Output of a DFT surrogate for materials that may not exist (not first-principles results)

Formula	Space group	Case	Theory	Result
CaSnTe2	Pm	-	ML-r2SCAN+rVV10	electron effective mass 0.216 m_e
YPd2B2	I4/mmm	neutral B vacancy, B-rich	ML-DFT-r2SCAN	formation energy 0.58 eV